Machine-learning estimates, not calculations

When cubic TmTl(110) deposited on hexagonal Er(10-11) is calculated with estimated r2SCAN+rVV10, the work of separation is 2.14 J/m².
We ran estimated r2SCAN+rVV10 on rhombohedral Sb2TeSe2(0001) deposited on cubic BaTe(100) and found that its work of separation is 0.34 J/m².
We ran estimated r2SCAN+rVV10 on P4/mmm TiAl(001) on F-43m BAs(111)B (remark: this method failed a lab check: work of separation) and found that its work of separation is 3.9 J/m².
We ran estimated r2SCAN+rVV10 on I4/mcm W2B(101) on I4/mmm TiH2(101) and found that its work of separation is 3.83 J/m².
We ran estimated r2SCAN+rVV10 on I4/mcm CuAl2(110) on P6/mmm LaGa2(10-11) and found that its work of separation is 1.96 J/m².
We ran estimated r2SCAN+rVV10 on cubic LaPd3(100) deposited on tetragonal CoPt(001) and found that its work of separation is 3.95 J/m².
When orthorhombic HfTe5(010) deposited on cubic Fe3Si(111) is calculated with estimated r2SCAN+rVV10, the work of separation is 1.86 J/m².
When P63/mmc Hf(10-11) on Pnma SrSnO3(001) is calculated with estimated r2SCAN+rVV10 (remark: this method failed a lab check: work of separation), the work of separation is 4.49 J/m².